These calculated values have been blurred a little, so none is exact

crystal; space group; case; functional; remark; binding energy (positive if they attract) (Mg_Hf(+1) + Ti_Hf(0) → Mg_Hf–Ti_Hf(+1)) [eV]
HfZrO4; Pc; single Mg atom replacing Hf with the Ti_Hf substitutional defect as its nearest neighbour, an ordered alloy; approximate HSE06; "the host may rearrange around Mg_Hf–Ti_Hf(+1); the host may rearrange around Mg_Hf(+1); a lower state of Mg_Hf(+1) may be missing"; 0.61